Estimates for ideal, clean interfaces

Within ML-predicted r2SCAN+rVV10, a tetragonal TiGa$_{3}$(101)/monoclinic Nb$_{2}$O$_{5}$(111) stack (remark: this method failed a lab check: work of separation) is found to have a work of separation of 1.21 J m⁻².

a cubic TiCoSb(110)/hexagonal SrCuAs(10-10) stack was studied in ML-predicted r2SCAN+rVV10, where its work of separation equals 1.46 J m⁻².

Within ML-predicted r2SCAN+rVV10, Sr(111)/delafossite-type PtCoO$_{2}$(11−20) (remark: this method has passed no lab check, and failed one on pairs that react) is found to have a work of separation of 2.77 J m⁻².

Os(0001) on VSi2(11−21) (C40 structure) was studied in ML-predicted r2SCAN+rVV10 (remark: this method has passed no lab check, and failed one on pairs that react), where its work of separation equals 4.73 J m⁻².